Output of a DFT surrogate for materials that may not exist:

We ran ML-DFT-HSE06 on a (2 0 1)-oriented surface of Be3Ge2SiAs6 in C222, No. 21 (from the bulk band edges) and found that its electron affinity is 4.09 eV. We ran ML-DFT-HSE06 on a (10-10)-oriented surface of Mn2TeCl2 in P63/mmc, No. 194 (from the bulk band edges) and found that its electron affinity is 3.67 eV. When a (1 -1 1)-oriented surface of Ba24Mo7SeO48 in P-1, No. 2 (from the bulk band edges) is calculated with ML-r2SCAN+rVV10, the electron affinity is 1.88 eV. We ran ML-DFT-HSE06 on a (10-12)-oriented surface of GeSi3 in P-6m2, No. 187 (from the bulk band edges) and found that its electron affinity is 4.15 eV. When a (0 0 1)-oriented surface of InCrO4F in C2/m, No. 12 (from the bulk band edges) is calculated with ML-DFT-HSE06, the electron affinity is 6.30 eV. We ran ML-DFT-HSE06 on a (1 1 1)-oriented surface of Fe2Si2O7 in C2/c, No. 15 (from the bulk band edges) and found that its electron affinity is 4.56 eV. When a (0 1 0)-oriented surface of NiScF5 in C2/c, No. 15 (from the bulk band edges) is calculated with ML-r2SCAN+U, the electron affinity is 3.41 eV. When the (011) surface of Ca2FeAlO5 in Pnma (from the bulk band edges) is calculated with ML-DFT-HSE06, the electron affinity is 1.76 eV. When a (-1 1 1)-oriented surface of CuP10 in P-1, No. 2 (from the bulk band edges) is calculated with ML-r2SCAN+rVV10, the electron affinity is 4.00 eV. When a (2 1 0)-oriented surface of Ni2InTaN4 in Pmn21, No. 31 (from the bulk band edges) is calculated with ML-DFT-HSE06, the electron affinity is 3.48 eV. When a (01-12)-oriented surface of AlF3 (aluminum fluoride) in R-3c, No. 167 (from the bulk band edges) is calculated with ML-DFT-HSE06, the electron affinity is 2.95 eV. When the (101) surface of Al2SnTe in I-42d (from the bulk band edges) is calculated with ML-r2SCAN+rVV10, the electron affinity is 3.56 eV.